Estimates for ideal, clean interfaces

{"formula": "BeO2H2(001) covered by TiTc(100)", "xc": "surrogate r2SCAN+rVV10", "remark": "this method failed a lab check: work of separation", "work of separation W_sep [J m-2]": 2.35}
{"formula": "hexagonal La(0001) covered by TbMg(100)", "xc": "surrogate r2SCAN+rVV10", "work of separation W_sep [J m-2]": 1.79}
{"formula": "FeSn(0001) covered by HfIr3(111)", "xc": "surrogate r2SCAN+rVV10", "work of separation W_sep [J m-2]": 4.92}
{"formula": "wurtzite CuI(10-10) covered by Ta3AlC2(0001)", "xc": "surrogate r2SCAN+rVV10", "remark": "this method failed a lab check: work of separation", "work of separation W_sep [J m-2]": 1.54}